Estimates, from a fitted model

For each compound: ML-estimated formation enthalpy per atom [eV/atom]; ML-estimated atomic volume [Å³]; ML-estimated Debye temperature [K]; ML-estimated Young's modulus E [GPa]; ML-estimated bulk modulus B [gigapascals]
Fe0.99Co0.01Si0.91 | -0.39 11.19 686 300 187
ZrFe5 | -0.14 13.52 410 190 141
triclinic K2Te2Se7 (No. 2) | -0.42 30.9 151 22 16.6
HfAl1.29Br1.71 (Pm-3m) | -1.00 23.4 209 61 38.9
K2InPtBr9 | -1.09 32.5 116 15 12.4
Na0.86Cr0.99Ti1.14O4 | -2.78 10.77 603 190 133
orthorhombic Er6Mg2Ge (No. 71) | -0.38 26.7 217 77 52
TiB3 | -0.79 8.36 1199 528 231
AgYbF4 | -3.19 13.47 281 77 86
YO3Rh | -2.50 11.33 472 220 195
Ti2Fe2Co2O9 | -2.24 10.80 561 190 171
Tl(AgTe)2 | -0.16 27.3 115 28 32.6
LuAuO3 | -2.06 12.93 312 170 151
RbAs3 | -0.28 32.9 151 19 13.1
NaHoCl4 (P-6) | -2.44 25.8 202 27 25.4
F6K2Hg | -1.98 16.23 183 22 24.4
Sn3Au | -0.11 24.5 162 49 66
As2O | -0.66 20.5 236 39 22.7
BeTeO4 | -1.75 11.18 514 160 92
Sb2Se3O12 | -1.10 14.54 282 57 32.6
rhombohedral KTlO2 (No. 166) | -1.21 15.70 287 90 84
Gd6As23 | -0.68 22.3 258 90 65
cubic NaOCl (No. 225) | -1.12 18.42 269 28 22.2
AlBNi2 (Fm-3m) | -0.47 9.92 496 220 195
Co(HS)2 | -0.34 13.97 283 42 28.7
platinum difluoride (PtF2) | -1.22 13.64 224 64 106
Zn2CuI6 | -0.62 36.2 130 22 17.2
AgCsF2 | -1.99 21.7 160 26 32.2
Mn5.4Ca0.6N5.4 (I4/mmm) | -0.51 10.33 570 230 144
Pr4Mn2TcO10 | -2.99 13.17 399 160 142
RbHo2Br7 | -2.16 34.3 128 19 14.9
MnFe1.84Bi0.16O4 | -1.80 11.21 480 150 151